Estimates, from a fitted model

For each compound: ML-estimated linear thermal expansivity [10⁻⁶/K]; ML-estimated volume per atom [Å³]
Al0.3954Ga1.5816Fe0.028Si0.995O5: 4.5 11.13
ordered Ag₂Te₀.₅Se₀.₂₅S₀.₂₅: 19 21.8
AlHf₄N₃: 8 13.53
EuK₃O₁₄S₃Ta: 16 15.06
Au2Ge: 18 17.47
Ga₁.₉₉₆Fe₀.₀₀₄SiO₅: 6.8 10.98
hexagonal CFI₃La (space group No. 190): 22 32.3
Be₂Se₄Sn: 10 22.1
KPS₅Zr: 18 24.9
BaAg₀.₉Na₀.₁H₂.₈O₀.₁: 20 15.09
Ir₀.₅Re₀.₅: 5.6 14.21
Ca₄Eu₃O₁₀Tb: 10 14.56
hexagonal Nb₀.₆₅Fe₂.₃₅ (space group No. 194): 10 12.80
GeNiV: 13 12.97
AlPt₂Sc: 13 15.77
trigonal CrO₆RhTb (space group No. 163): 7.5 12.14
Mg₁.₉₉Cd₀.₀₁B₂O₅: 9 9.49
KDyW2O8: 10 13.19
BaLi₀.₉₅Rb₀.₀₅F₂.₈O₀.₁: 28 13.27
Ni₀.₂Co₀.₈Cr₂O₄: 7.8 10.31
BaFe₄O₈Zn: 8.0 13.40
TiZr₀.₉Ni₀.₁F₆.₅: 3.1 16.23
monoclinic NbTe₁.₈Se₀.₂ (space group No. 12): 13 25.8
H₆NO₄V: 22 8.95